Neural-network predictions for known or invented materials (not calculations):

When CoTi2ScMg2Y [Fm-3m] is calculated with ML-DFT (r2SCAN), the plasma frequency is 2.30 eV.
When SnScSr2Se5 [Cmc21] is calculated with ML-r2SCAN+rVV10, the plasma frequency is 1.90 eV.
We ran ML-DFT (r2SCAN) on Ga5Ru6Mn [Cmmm] and found that its plasma frequency is 3.90 eV.
When Sn7Co2Nb4ScY [R3] is calculated with ML-DFT (r2SCAN), the plasma frequency is 1.73 eV.